Machine-learning estimates, not calculations

Q: What does ML-predicted r2SCAN+rVV10 give for the MgAu(100) (Pm$\bar{3}$m)/Co$_2$Si(100) (Pnma) interface?
A: The work of separation (WoS) is 3.26 J/m2.

Q: What does ML-predicted r2SCAN+rVV10 give for the Ba$_2$In$_2$O$_5$(100) (Ima2)/SiC(100) (F$\bar{4}$3m) interface?
A: The work of separation (WoS) is 3.96 J/m2.

Q: What does ML-predicted r2SCAN+rVV10 give for the Cu$_2$GeTe$_3$(121) (Imm2)/TaIr$_3$(111) (Pm$\bar{3}$m) interface?
A: The work of separation (WoS) is 2.53 J/m2.

Q: What does ML-predicted r2SCAN+rVV10 give for the TiRu(100) (Pm$\bar{3}$m)/BaAgP(0001) (P6$_3$/mmc) interface (remark: this method failed a lab check: work of separation)?
A: The work of separation (WoS) is 1.07 J/m2.

Q: What does ML-predicted r2SCAN+rVV10 give for the Ti-terminated TiB$_2$(0001)/Co(0001) interface (remark: this method has passed no lab check, and failed one on pairs that react)?
A: The interfacial cleavage energy is 5.27 J/m2.

Q: What does ML-predicted r2SCAN+rVV10 give for the Pt$_3$Si(10$\bar{1}$) (C2/m)/Hf$_2$Te(001) (C2/m) interface?
A: The work of separation (WoS) is 2.12 J/m2.

Q: What does ML-predicted r2SCAN+rVV10 give for the MgWO$_4$(010)/Sc(0001) interface (remark: this method failed a lab check: a work of adhesion's change between two substrates)?
A: The interfacial cleavage energy is 2.79 J/m2.

Task: estimate the ML-predicted r2SCAN+rVV10 result for the TiB$_2$(10$\bar{1}$1) (P6/mmm)/Nb$_2$B$_3$(111) (Cmcm) interface.
Answer: work of separation (WoS) 3.57 J/m2

Q: What does ML-predicted r2SCAN+rVV10 give for the FeAs$_2$(010) (Pnnm)/Ba$_3$V$_2$O$_8$(0001) (R$\bar{3}$m) interface?
A: The work of separation (WoS) is 0.37 J/m2.

Q: What does ML-predicted r2SCAN+rVV10 give for the Mg(0001) (P6$_3$/mmc)/Bi(01$\bar{1}$2) (R$\bar{3}$m) interface?
A: The work of separation (WoS) is 1.1 J/m2.

Task: estimate the ML-predicted r2SCAN+rVV10 result for the TiW(100) (Fd$\bar{3}$m) [bcc (100)]/ScAuSn(110) (F$\bar{4}$3m) interface (remark: this method failed a lab check: work of separation).
Answer: work of separation (WoS) 2.96 J/m2

Task: estimate the ML-predicted r2SCAN+rVV10 result for P-3m1 CaCd2Sb2(0001) on F-43m InP(111)B.
Answer: work of separation (WoS) 1.05 J/m2

Task: estimate the ML-predicted r2SCAN+rVV10 result for the Cr$_5$B$_3$(112) (I4/mcm)/Mg$_3$Nb$_6$O$_{11}$(10$\bar{1}$0) (P$\bar{3}$m1) interface (remark: this method failed a lab check: work of separation).
Answer: work of separation (WoS) 2.93 J/m2

Task: estimate the ML-predicted r2SCAN+rVV10 result for the Ta$_2$Si(211) (I4/mcm)/PdHg(111) (P4/mmm) interface.
Answer: work of separation (WoS) 3.46 J/m2

Task: estimate the ML-predicted r2SCAN+rVV10 result for the Ni$_2$B(101)/Mo(110) interface (remark: this method has passed no lab check, and failed one on pairs that react).
Answer: interfacial cleavage energy 4.98 J/m2

Task: estimate the ML-predicted r2SCAN+rVV10 result for the NbGe$_2$(0001) (P6$_2$22)/Bi$_2$Te$_2$S(0001) (R$\bar{3}$m) interface (remark: this method failed a lab check: work of separation).
Answer: work of separation (WoS) 0.85 J/m2